# Output of a DFT surrogate for materials that may not exist

In0.3125Ga0.6875As0.1875P0.8125/AlAs on GaAs(110) by ML-HSE06+SOC (remark: this method failed a lab check) → barrier height for holes going from In0.3125Ga0.6875As0.1875P0.8125 to AlAs 0.2 eV
interface of MgxZn1−xO (x = 0.125) with InxGa1−xN (x = 0.125) on Cd0.1875Zn0.8125O(10−10) by ML-HSE06+SOC (remark: this method failed a lab check) → barrier height for holes going from Mg0.125Zn0.875O to In0.125Ga0.875N -0.2 eV
interface of InxAl1−xAs (x = 0.625) with GaAs1−xPx (x = 0.6875) on GaSb(001) by ML-HSE06+SOC (remark: this method failed a lab check) → barrier height for holes going from In0.625Al0.375As to GaAs0.3125P0.6875 -0.3 eV
interface of AlAs1−xSbx (x = 0.1875) with InxAl1−xAs (x = 0.75) on AlP0.0625Sb0.9375(001) by ML-HSE06+SOC (remark: this method failed a lab check) → barrier height for holes going from AlAs0.8125Sb0.1875 to In0.75Al0.25As 0.0 eV
interface of InxAl1−xP (x = 0.8125) with AlAs1−xSbx (x = 0.3125) on In0.375Al0.625As(001) by ML-HSE06+SOC (remark: this method failed a lab check) → barrier height for holes going from In0.8125Al0.1875P to AlAs0.6875Sb0.3125 -0.4 eV
InAs0.5P0.5/Al0.8125Ga0.1875As0.25Sb0.75 on GaSb(001) by ML-HSE06+SOC (remark: this method failed a lab check) → barrier height for holes going from InAs0.5P0.5 to Al0.8125Ga0.1875As0.25Sb0.75 -0.3 eV
interface of Cd0.0625Mg0.9375S0.125Te0.875 with CdTe on CdTe(001) by ML-HSE06+SOC (remark: this method failed a lab check) → barrier height for holes going from Cd0.0625Mg0.9375S0.125Te0.875 to CdTe -0.6 eV
interface of InAs1−xPx (x = 0.25) with Al0.3125Ga0.6875As0.9375P0.0625 on GaAs(001) by ML-HSE06+SOC (remark: this method failed a lab check) → barrier height for holes going from InAs0.75P0.25 to Al0.3125Ga0.6875As0.9375P0.0625 0.4 eV
interface of InxAl1−xN (x = 0.25) with AlxGa1−xN (x = 0.375) on GaN(0001) by ML-HSE06+SOC (remark: this method failed a lab check) → barrier height for holes going from In0.25Al0.75N to Al0.375Ga0.625N 0.1 eV
interface of AlxGa1−xSb (x = 0.5625) with In0.5625Al0.4375As0.5Sb0.5 on InAs(001) by ML-HSE06+SOC (remark: this method failed a lab check) → barrier height for holes going from Al0.5625Ga0.4375Sb to In0.5625Al0.4375As0.5Sb0.5 0.2 eV
Si0.125Ge0.875/Si0.96875Ge0.03125 on Si0.25Ge0.75(001) by ML-HSE06+SOC (remark: this method failed a lab check) → barrier height for holes going from Si0.125Ge0.875 to Si0.96875Ge0.03125 0.5 eV
interface of In0.1875Al0.125Ga0.6875As with Al0.875Ga0.125As0.875P0.0625Sb0.0625 on GaAs(001) by ML-HSE06+SOC (remark: this method failed a lab check) → barrier height for holes going from In0.1875Al0.125Ga0.6875As to Al0.875Ga0.125As0.875P0.0625Sb0.0625 0.4 eV
interface of InxGa1−xAs (x = 0.375) with InAs on GaSb(001) by ML-HSE06+SOC (remark: this method failed a lab check) → barrier height for holes going from In0.375Ga0.625As to InAs 0.2 eV
interface of AlxGa1−xAs (x = 0.25) with InAs1−xPx (x = 0.5625) on In0.25Al0.75As(001) by ML-HSE06+SOC (remark: this method failed a lab check) → barrier height for holes going from Al0.25Ga0.75As to InAs0.4375P0.5625 0.0 eV
interface of AlAs1−xPx (x = 0.75) with CdxMg1−xS (x = 0.6875) on Si(110) by ML-HSE06+SOC (remark: this method failed a lab check) → barrier height for holes going from AlAs0.25P0.75 to Cd0.6875Mg0.3125S 0.9 eV
interface of AlxGa1−xAs (x = 0.4375) with InxAl1−xAs (x = 0.25) on InP(001) by ML-HSE06+SOC (remark: this method failed a lab check) → barrier height for holes going from Al0.4375Ga0.5625As to In0.25Al0.75As 0.3 eV